Compound	Space group	Case	Functional	Remark	Result
I4/mmm TiAl3(101) on P-4m2 HgCdTe2(100) [zincblende (110)]	-	-	ML-r2SCAN+rVV10	this method failed a lab check	work of separation W_sep 1.72 J/m2
Na(110)/ZnF2(100) (rutile structure) stack	-	-	ML-r2SCAN+rVV10	this method failed a lab check	work of separation W_sep 1.03 J/m2
Zr3NiIr2Mo3	P-62m	-	ML-DFT (r2SCAN)	-	bulk elastic modulus 216 GPa
Ag2Ga2Te3Se	C2	-	ML-r2SCAN and r2SCAN+rVV10	-	high-frequency dielectric constant 9.5
Sc2TiO5	Pnma	at 300 K	ML-DFT (r2SCAN)	-	κ_lat without phonon-isotope scattering 4.6 W m-1 K-1
Zr3Y in contact with amorphous HfSiO4, with 4.5 interfacial O atoms per nm²	-	-	ML-DFT (r2SCAN)	a learned potential made the glass; this method failed a lab check	WF_eff 3.78 eV
hexagonal LiTmSi	No. 189	-	ML-DFT (r2SCAN)	4f levels left out	estimated E_g 0.00 eV
ZrHf2Ir4Si4	Immm	-	ML-DFT (r2SCAN)	-	bulk elastic modulus 226 GPa
Au3In on InP(001)	-	-	ML-DFT (r2SCAN)	-	areal energy density of the interface 0.40 J/m2
BiTaO4	P21/m	-	ML-r2SCAN+rVV10	without LO-TO splitting	highest-frequency Γ mode without LO–TO splitting 847 cm-1
monoclinic Y6RuIr5	No. 6	-	ML-DFT (r2SCAN)	-	electrical resistivity at 300 K 12.9 μΩ-cm
tetragonal SrY2I8	No. 127	-	ML-DFT (r2SCAN)	-	modulus of rigidity (G) 7.6 GPa